At the ML-r²SCAN level, amorphous Si52Al31Sr17 oxynitride with 21% N (remark: a learned potential made the glass) shows a formation energy of -2.64 eV/atom.

At the ML-r2SCAN+rVV10 with HSE06 band edges level, a film of hexagonal LiO (10-10) on tetragonal CuGaS2 (110) shows a valence offset (film less substrate) of 0.30 eV.

At the ML-r²SCAN level, the (110) facet of MgAg2Ga intermetallic (space group No. 225) shows a work function of 4.30 eV.

At the ML-r2SCAN+rVV10 level, Cu (001) bonded to B-terminated HfB2 (0001) (remark: this method failed a lab check) shows a work of separation of 4.21 J/m².

According to ML-r2SCAN+rVV10, CdZnGe2As4 (space group I-42m) has an energy of formation of -0.12 eV per atom.

According to ML-HSE06 + spin-orbit coupling, In0.5Ga0.5As/InP0.8125Sb0.1875 on InP(110) (remark: this method failed a lab check) has a hole barrier from the first layer into the second of -0.05 eV.

According to ML-HSE06 + spin-orbit coupling, a Cd0.5Mg0.5Se0.75Te0.25/In0.625Al0.375P0.375Sb0.625 heterostructure, (001) orientation, at the in-plane lattice constant of InAs (remark: this method failed a lab check) has an electron barrier from the first layer into the second of 0.16 eV.

According to ML-r2SCAN+rVV10, amorphous Y51Zr32Cu17 oxide (remark: a learned potential made the glass) has a density of 5.37 g/cm³.

At the ML-r2SCAN+rVV10 level, monolayer BiOBr on TiC(100) shows a unrelaxed work of separation of 0.33 J/m².

At the ML model of a calculation of effective masses (r2SCAN on HSE06's structure, without spin-orbit coupling) level, radium strontium niobium oxide (RaSr2Nb2O8) (space group No. 166) shows a mean hole mass of 3.5 mₑ.

According to ML-r2SCAN+rVV10, Ag0.12Se0.88 glass (remark: a learned potential made the glass) has a density of 4.95 g/cm³.

At the ML-r2SCAN+rVV10 level, monolayer ZrS2 on Ag(110) shows a unrelaxed work of separation of 0.92 J/m².

At the ML-r2SCAN+rVV10 with HSE06 band edges level, a film of orthorhombic Gd3NbO7 (111) on cubic C (100) (remark: 4f levels left out) shows a valence offset (film less substrate) of -1.74 eV.

At the ML-r²SCAN level, the (10-10) facet of Ti6SiBi2 (space group No. 189) shows a surface energy of 1.30 J/m².

At the ML-r2SCAN with HSE06's shift level, amorphous Y68Hf24Ti8 oxide (remark: a learned potential made the glass; this method failed a lab check) shows a predicted Tauc gap of 4.65 eV.

At the ML-r²SCAN level, Al2O3 with a Mn3In metal gate (remark: a learned potential made the glass; this method failed a lab check) shows an effective work function of 4.23 eV.

At the ML-r²SCAN level, RbBaSnTaO6 (space group No. 2) (remark: without LO-TO splitting) shows a top optical phonon of 832 cm⁻¹.

According to ML-r2SCAN+rVV10, SnS2 monolayer on a CoSi2 (111) electrode has a unrelaxed work of separation of 0.90 J/m².

At the ML-r²SCAN level, a dilute As solute in Au (gold) shows a heat of solution from its element of 0.94 eV.

According to ML-r2SCAN+rVV10, tetragonal ZnGeAs2 (100) on monoclinic BiVO4 (11-1), lattice match 2 (remark: this method failed a lab check) has a work of separation of 0.66 J/m².

According to ML-r²SCAN, MgSrSiO4 (space group No. 60) has an electronic permittivity of 2.84.

According to ML-r2SCAN+rVV10, Zr0.73Ta0.27O2.135 glass (remark: a learned potential made the glass) has a Young's modulus of 127 GPa.

At the ML-HSE06 level, Ac4AsS3 (space group C2/m) shows a predicted band gap of 0.00 eV.

At the ML-HSE06 + spin-orbit coupling level, a GaAsP (87.5% P)/AlGaP (31.25% Al) heterostructure, (001) orientation, at the in-plane lattice constant of GaAs (remark: this method failed a lab check) shows a hole barrier from the first layer into the second of 0.23 eV.